* PtBe2Au (Pmmm, orthorhombic): ML-DFT (r2SCAN) interband ε2 (0.5 eV) 38.6
* Bi12ScO20 (I23, cubic): ML-DFT (r2SCAN) interband ε2 (0.5 eV) 2.53
* Co2RhZnC (P4/mmm, tetragonal): ML-DFT (r2SCAN) interband ε2 (0.5 eV) 32.4
* Sr2ZnSi (Imm2, orthorhombic): ML-DFT (r2SCAN) interband ε2 (0.5 eV) 16.7
* SrGeP (P4/nmm, tetragonal): ML-DFT (r2SCAN) interband ε2 (0.5 eV) 1.68
* hexagonal Pd2As: ML-DFT (r2SCAN) interband ε2 (0.5 eV) 62
* Sr3Au4Zn2Sn2 (P-3m1, trigonal): ML-DFT (r2SCAN) interband ε2 (0.5 eV) 43.2
* SrPd2GaAl (P4/nmm, tetragonal): ML-DFT (r2SCAN) interband ε2 (0.5 eV) 91
* Ac3GaAg4MoS13 (R3m, rhombohedral): ML-DFT (r2SCAN) interband ε2 (0.5 eV) 7.2
* Ti2Si (P-62m, hexagonal): ML-DFT (r2SCAN) interband ε2 (0.5 eV) 38.1
* Ca3Cu5Ag (P-62m, hexagonal): ML-DFT (r2SCAN) interband ε2 (0.5 eV) 80
* SrLa2Mg17Pt9Au2 (P4/nmm, tetragonal): ML-DFT (r2SCAN) interband ε2 (0.5 eV) 103